Machine-learning estimates for possibly hypothetical materials:

Crystal	Method	Remark	Result
CdS0.375Te0.625/AlSb heterojunction on a (001) CdSe0.625Te0.375 substrate	ML-HSE06 + spin-orbit coupling	this method failed a lab check	valence band lineup (CdS0.375Te0.625 measured from AlSb) -0.6 eV
Hg0.25Zn0.5625Cd0.1875S0.5625Se0.25Te0.1875/In0.125Ga0.875As heterojunction on a (110) InP substrate	ML-HSE06 + spin-orbit coupling	this method failed a lab check	valence band lineup (Hg0.25Zn0.5625Cd0.1875S0.5625Se0.25Te0.1875 measured from In0.125Ga0.875As) -0.7 eV
In0.5Al0.5As/In0.3125Ga0.6875As heterojunction on a (001) In0.75Ga0.25P substrate	ML-HSE06 + spin-orbit coupling	this method failed a lab check	valence band lineup (In0.5Al0.5As measured from In0.3125Ga0.6875As) -0.2 eV
AlAs0.375P0.625/In0.5Al0.5As0.4375P0.5625 heterojunction on a (001) GaAs substrate	ML-HSE06 + spin-orbit coupling	this method failed a lab check	valence band lineup (AlAs0.375P0.625 measured from In0.5Al0.5As0.4375P0.5625) -0.3 eV
AlAs0.75Sb0.25/In0.6875Al0.3125As heterojunction on a (110) InP substrate	ML-HSE06 + spin-orbit coupling	this method failed a lab check	valence band lineup (AlAs0.75Sb0.25 measured from In0.6875Al0.3125As) -0.1 eV
In0.1875Al0.125Ga0.6875As/In0.4375Al0.5625As heterojunction on a (001) GaAs substrate	ML-HSE06 + spin-orbit coupling	this method failed a lab check	valence band lineup (In0.1875Al0.125Ga0.6875As measured from In0.4375Al0.5625As) 0.2 eV
In0.0625Ga0.9375As0.75Sb0.25/Al0.1875Ga0.8125Sb heterojunction on a (001) InP substrate	ML-HSE06 + spin-orbit coupling	this method failed a lab check	valence band lineup (In0.0625Ga0.9375As0.75Sb0.25 measured from Al0.1875Ga0.8125Sb) -0.5 eV
In0.5Ga0.5As/In0.4375Al0.5625As heterojunction on a (001) In0.125Ga0.875As substrate	ML-HSE06 + spin-orbit coupling	this method failed a lab check	valence band lineup (In0.5Ga0.5As measured from In0.4375Al0.5625As) 0.3 eV
Al0.875Ga0.125As/In0.875Ga0.125P on In0.375Ga0.625As(001)	ML-HSE06 + spin-orbit coupling	this method failed a lab check	valence band lineup (Al0.875Ga0.125As measured from In0.875Ga0.125P) 0.1 eV
In0.1875Ga0.8125As0.625Sb0.375/In0.25Al0.75As heterojunction on a (001) InP substrate	ML-HSE06 + spin-orbit coupling	this method failed a lab check	valence band lineup (In0.1875Ga0.8125As0.625Sb0.375 measured from In0.25Al0.75As) 0.7 eV
In0.75Al0.25As/Cd0.75Mg0.25S0.5Se0.5 heterojunction on a (001) GaSb substrate	ML-HSE06 + spin-orbit coupling	this method failed a lab check	valence band lineup (In0.75Al0.25As measured from Cd0.75Mg0.25S0.5Se0.5) 1.1 eV
Al0.9375Ga0.0625N/ZnO heterojunction on a (0001) AlN substrate	ML-HSE06 + spin-orbit coupling	this method failed a lab check	valence band lineup (Al0.9375Ga0.0625N measured from ZnO) -0.9 eV
Al0.8125Ga0.1875As0.4375Sb0.5625/In0.6875Ga0.3125As0.5Sb0.5 heterojunction on a (001) In0.0625Al0.4375Ga0.5As0.5Sb0.5 substrate	ML-HSE06 + spin-orbit coupling	this method failed a lab check	valence band lineup (Al0.8125Ga0.1875As0.4375Sb0.5625 measured from In0.6875Ga0.3125As0.5Sb0.5) -0.5 eV
In0.4375Ga0.5625P/In0.0625Al0.9375As on In0.125Al0.875As(001)	ML-HSE06 + spin-orbit coupling	this method failed a lab check	valence band lineup (In0.4375Ga0.5625P measured from In0.0625Al0.9375As) 0.1 eV
In0.125Al0.75Ga0.125As/In0.4375Ga0.5625As heterojunction on a (001) InP substrate	ML-HSE06 + spin-orbit coupling	this method failed a lab check	valence band lineup (In0.125Al0.75Ga0.125As measured from In0.4375Ga0.5625As) -0.3 eV
InAs0.5625Sb0.4375/Al0.625Ga0.375As0.625Sb0.375 on InP(001)	ML-HSE06 + spin-orbit coupling	this method failed a lab check	valence band lineup (InAs0.5625Sb0.4375 measured from Al0.625Ga0.375As0.625Sb0.375) 0.6 eV